Within ML-r²SCAN+rVV10, a film of CuPd(110) on TaN-terminated tungsten carbide-type TaN(10−11) (remark: this method failed a lab check) is found to have a work of separation of 3.3 J/m².

Li1 S3 Te1 (space group R3c, #161) was studied in ML-r²SCAN (remark: without LO-TO splitting), where its highest zone-center phonon equals 400 cm⁻¹.

Within ML-r²SCAN, the (11-20) surface of AlSF (space group R3m) is found to have a surface energy of 0.6 J/m².

Within ML-r²SCAN+rVV10, CuMnInSe3 (space group C2221) is found to have a shear modulus of 19 GPa.

a film of Ir(001) on YPO4(100) was studied in ML-r²SCAN+rVV10 (remark: this method failed a lab check), where its work of separation equals 1.0 J/m².

Ta2S (space group P4/nmm) was studied in ML-r²SCAN, where its plasma frequency equals 3.2 eV.

a film of RuAl(110) on rutile-type GeO2(100) was studied in ML-r²SCAN+rVV10 with HSE06 band edges, where its electron barrier equals 0.2 eV.

As8 Bi2 Ni1 Sc15 (space group Fmmm, #69) was studied in ML-r²SCAN, where its bulk modulus equals 82 GPa.